{"formula": "LiHf₄Ti₄CrN₁₀", "sg": "No. 74", "xc": "ML-r²SCAN", "K_0 [GPa]": 253}
{"formula": "ZrMnRh2", "sg": "Fm-3m", "xc": "ML-r²SCAN", "K_0 [GPa]": 177}
{"formula": "delafossite TlYbSe₂", "xc": "ML-r²SCAN", "K_0 [GPa]": 41}
{"formula": "Ca-Mg-Ga compound Ca₄MgGa", "sg": "No. 15", "xc": "ML-r²SCAN", "K_0 [GPa]": 24}
{"formula": "magnesium hafnium nitride MgHf₅N₆", "sg": "No. 164", "xc": "ML-r²SCAN+rVV10", "K_0 [GPa]": 256}
{"formula": "Rb₂Gd₂Te₃S", "sg": "No. 156", "xc": "ML-r²SCAN+rVV10", "K_0 [GPa]": 35}
{"formula": "Lu-Cu-Ga compound LuCu₄Ga", "sg": "No. 216", "xc": "ML-r²SCAN", "K_0 [GPa]": 129}
{"formula": "strontium dysprosium lutetium oxide Sr₃Dy₂Lu₂O₉", "sg": "No. 8", "xc": "ML-r²SCAN+rVV10", "K_0 [GPa]": 127}
{"formula": "Zr-Ni-Pt-Co compound ZrNiPtCo₅", "sg": "No. 123", "xc": "ML-r²SCAN", "K_0 [GPa]": 190}
{"formula": "barium iridium oxide Ba₂IrO₅", "sg": "No. 62", "xc": "ML-r²SCAN", "K_0 [GPa]": 89}
{"formula": "HoErZn₃Cu₂Pt₄", "sg": "No. 107", "xc": "ML-r²SCAN", "K_0 [GPa]": 142}
{"formula": "Li3Mn3O8", "sg": "R-3m", "xc": "ML-r²SCAN", "K_0 [GPa]": 122}
{"formula": "Sc-Mg-Au compound ScMg₂Au₃", "sg": "No. 123", "xc": "ML-r²SCAN", "K_0 [GPa]": 96}
{"formula": "copper molybdenum oxide CuMo₂O₇", "sg": "No. 2", "xc": "ML-r²SCAN", "K_0 [GPa]": 47}
{"formula": "Fe-Ir-Pt-W compound Fe₃IrPt₅W", "sg": "No. 139", "xc": "ML-r²SCAN", "K_0 [GPa]": 254}
{"formula": "LiPtIn2", "sg": "Fm-3m", "xc": "ML-r²SCAN", "K_0 [GPa]": 100}
{"formula": "Y-Sc-In compound YSc₄In₅", "sg": "No. 123", "xc": "ML-GGA-PBEsol", "K_0 [GPa]": 70}
{"formula": "Rb₂Y₂Al₂OTe₆", "sg": "No. 162", "xc": "ML-r²SCAN", "K_0 [GPa]": 25}
{"formula": "Zr-Rh-Pt-Ga compound ZrRh₄Pt₂Ga", "sg": "No. 123", "xc": "ML-r²SCAN", "K_0 [GPa]": 237}
{"formula": "Sc₅Zn₃In₁₆Pd₂Au", "sg": "No. 123", "xc": "ML-r²SCAN", "K_0 [GPa]": 75}
{"formula": "yttrium cadmium selenide Y₂CdSe₄", "sg": "No. 62", "xc": "ML-r²SCAN+rVV10", "K_0 [GPa]": 57}
{"formula": "Al2SnPbF14", "sg": "P3121", "xc": "ML-r²SCAN", "K_0 [GPa]": 35}
{"formula": "potassium bismuth magnesium chloride KBiMgCl₆", "sg": "No. 163", "xc": "ML-r²SCAN+rVV10", "K_0 [GPa]": 20}
{"formula": "Mg3CrRuF12", "sg": "C2/c", "xc": "ML-r²SCAN", "K_0 [GPa]": 89}